According to ML-HSE06, triclinic C10H8Cl2N2OAsP [P-1, #2] has a predicted band-gap energy of 3.78 eV. At the ML-r2SCAN+rVV10 level, a film of NaYS2(10-14) on CaAgAs(10-10) (remark: this method failed a lab check) shows an interfacial work of separation of 0.92 J/m². At the ML-RPBE level, the (10-12) surface plane of trigonal V20FeSi12B [P-31m, #162] shows a RPBE adsorption energy of H of -0.83 eV. At the ML-r2SCAN level, BaSrGe4F12 [R3m] (remark: without LO-TO splitting) shows an ω_max(Γ) of 555 cm-1. At the ML-r2SCAN+rVV10 with HSE06 band edges level, the Ta3N5(110) (pseudobrookite type)–Pd(111) interface shows an n-type SBH of 0.81 eV. According to ML-r2SCAN+rVV10 with HSE06 band edges, a BaO(100)/TlBr(100) heterostructure has a valence-band edge of BaO above that of TlBr of 0.17 eV. At the ML model of a learned potential level, amorphous Al24.3Ti7.9Si5.2O62.6 shows a density ρ of 3.09 g/cc. At the ML-r2SCAN+rVV10 level, tetragonal Cs2ThI2Br4 [I4/mmm, #139] shows a predicted band-gap energy of 3.91 eV. According to ML-HSE06 with spin–orbit coupling, the interface of Cd0.4375Mg0.5625S0.8125Te0.1875 with In0.75Ga0.25As0.125P0.875, strained to In0.25Ga0.75As (001) (remark: this method failed a lab check) has a valence-band edge of Cd0.4375Mg0.5625S0.8125Te0.1875 above that of In0.75Ga0.25As0.125P0.875 of -0.69 eV. At the ML-r2SCAN level, tetragonal Y5Al3C4 [P4/mbm, #127] shows a predicted band-gap energy of 0.00 eV. At the ML-HSE06 level, an arsenic vacancy in rhombohedral MgGa4As4Se [R3m, #160] (remark: further charges may be stable) shows a transition level ε(+1/0) measured from the VBM of 0.91 eV. At the ML-PBEsol level, the (001) surface plane of orthorhombic CaMg14Si [Amm2, #38] shows a WF of 3.56 eV.